Task: estimate the ML-r2SCAN result for Zr₂InSn₃Bi₃ (Pnma, no. 62).
Answer: imaginary part of the interband dielectric function at 3 eV 21.0

Q: What does ML-r2SCAN+rVV10 give for amorphous (In₂O₃)₀.₅₅(WO₃)₀.₂₉₅(ZnO)₀.₁₅₅ (remark: a learned potential made the glass)?
A: The mean bond distance is 2.091 Å.